Estimates, from a fitted model

For each compound: ML-estimated band gap [eV]; ML-estimated formation enthalpy per atom [eV/atom]; ML-estimated highest phonon frequency [cm⁻¹]
Na₆Cd₈Hg₃Ge₅S₂₄ | 2.70, -0.75, 417
RuGa₀.₁₂Mo₁.₈₈S₄ | 0.68, -0.75, 467
LiAs₃ | 1.14, -0.27, 373
ZrOF | 1.07, -3.52, 606
CaLa₂S₅O₁₄ | 5.61, -2.26, 1105
Eu₂CoGe₂S₆O | 2.01, -1.37, 592
Nb₀.₁Ta₀.₉GaO₄ | 4.45, -2.74, 873
H₄GeO₄ | 6.06, -1.35, 2981